formula; space group; system; theory; remark; result
OsB2(210) covered by Os(0001); -; -; ML-r2SCAN+rVV10; this method failed a lab check; work of separation 4.1 J/m²
Hf5Sn3 on diamond(110); -; -; ML-r2SCAN with HSE06 band edges; this method failed a lab check; electron barrier 4.3 eV
tetragonal TiAl3(112)/cubic InP(110); -; -; ML-r2SCAN+rVV10; this method failed a lab check; work of separation 1.5 J/m²
InSb3S6; P21/m; -; ML-r2SCAN and r2SCAN+rVV10; -; static dielectric constant 34
BaCoTe3; P4mm; -; ML-r²SCAN; -; predicted band gap 0.0 eV
SiO(SO4); C2/c; (1 0 -1)-oriented surface; ML-r²SCAN; -; ionization energy 8.9 eV
MnGeS4; C2/m; -; ML-r2SCAN+rVV10; -; shear modulus 26 GPa
Zr3Sn2Te7Se5; R-3m; (11-23)-oriented surface; ML-RPBE; -; adsorption energy of C by RPBE 4.0 eV